Surrogate-model predictions for possibly hypothetical materials (not first-principles results).

| formula | space group | system | functional | remark | result |
|---|---|---|---|---|---|
| Nb5Sn2As | I4/mcm | - | ML-DFT (r2SCAN) | - | formation energy -0.31 eV/atom |
| Fr2KAcF6 | P21/c | - | ML-DFT (r2SCAN) | - | electronic permittivity 2.22 |
| SrY2Ru | P4/mmm | (001) facet | ML-DFT (r2SCAN) | - | work function 2.58 eV |
| β-MgSO4 | - | (011) facet, from the bulk band edges | ML-hybrid DFT (HSE06) | - | ionization potential 9.60 eV |
| OsZr on amorphous ZrO2 | - | - | ML-DFT (r2SCAN) | a learned potential made the glass | unrelaxed work of separation 3.82 J/m² |
| amorphous Zn50In26Si24 oxide | - | - | ML-DFT (r2SCAN) | a learned potential made the glass | static dielectric constant 11.3 |
| Cs2LiRhI6 | P-3m1 | - | ML-hybrid DFT (HSE06) | - | estimated band gap 2.06 eV |
| BaCaMg6 | Pmm2 | - | ML-DFT (r2SCAN) | - | shear modulus 13.0 GPa |
| KNp4O12 | Im-3m | - | ML-DFT (r2SCAN) | - | bulk modulus 150 GPa |
| YV7Cr4Ir20 | P21/m | (11-2) surface | ML-DFT (r2SCAN) | - | surface energy 2.58 J/m2 |
| Ca4NdO(BO3)3 | Cm | - | ML-DFT (r2SCAN) | - | static dielectric constant 10.9 |
| PtGe on H-terminated diamond(111) | - | - | ML-DFT (r2SCAN) | - | interface energy 0.08 J/m² |